Estimated by a model fitted to DFT

α-Al2O3 in R-3c, Cd in place of one Al atom paired with a Zn atom occupying an Al site by estimated HSE06 => binding energy (positive if they attract) (Fermi level at the valence band's top) -0.11 eV
4H-SiC, Ge_C-Zn_Si complex by ML-estimated HSE06 => complex binding energy, Ge_C(+1) + Zn_Si(+1) → Ge_C–Zn_Si(+2) 1.49 eV
GaN, Zr atom at an interstitial site in charge state +4, wurtzite by ML-r2SCAN => migration barrier 1.69 eV
diamond (C), Pd replacing a C atom next to a F atom at an interstitial site by surrogate HSE06 (remark: shallow levels aren't counted) => +1/0 level, VBM-referenced 1.04 eV